Machine-learning estimates for real and hypothetical materials.

crystal & space group & functional & static dielectric constant ε_0 \\
\hline
MgCo2F6 & P-31m & ML-r2SCAN+U and HSE06 & 5.76 \\
CuMgO₂ & R3̄m & ML-DFT (r2SCAN) & 11.6 \\
Ca8SiGeRuO14 & Pmc21 & ML-r2SCAN and HSE06 & 12.5 \\
HgCu₂Rb₄O₄ & P2₁/c & ML-PBEsol+U & 8.0 \\
ZnSr₂SiS₅ & Cmc2₁ & ML-DFT (r2SCAN) & 13.4 \\
PbAgMgBaF₈ & Cm & ML-DFT (r2SCAN) & 14.4 \\
Bi₂V₂Be₂Y₂O₁₁ & I4̄ & ML-r2SCAN, with HSE06's ε∞ & 28.9 \\
Ca2LaLiF8 & I4/mmm & ML-DFT (r2SCAN) & 8.5 \\